LiY18Mg6B2C5 (Pnnm)
functional: ML-DFT (r2SCAN)
interband ε2 (1.5 eV): 16.6

Y6SbP3La2 (C2/m)
functional: ML-DFT (r2SCAN)
mean interband ε2 from 800 to 2500 nm: 17.7

W2NiCu (P4/mmm)
functional: ML-DFT (r2SCAN)
longitudinal sound speed: 5.02 km/s

Na3HgCl5 (Pnma)
functional: ML-r2SCAN+rVV10
predicted least direct gap: 3.25 eV

MgRhCu14 (Amm2)
functional: ML-DFT (r2SCAN)
spin polarisation of current: 15 %

PdAu2Ga4 (C2/m)
functional: ML-DFT (r2SCAN)
reflectance (450 nm): 65.6 %

Lu2Ti6Ga4O21 (C2/c)
functional: ML-DFT (r2SCAN)
strongest infrared line: 401 cm-1

Ba2Cu2SnGe (P63/mmc)
functional: ML-DFT (r2SCAN)
interband ε2 (0.5 eV): 12.6